Within ML-r²SCANh, KAgSn2Te3 [P63/mmc] (remark: without LO-TO splitting) is found to have a highest optical phonon frequency at Γ of 164 1/cm.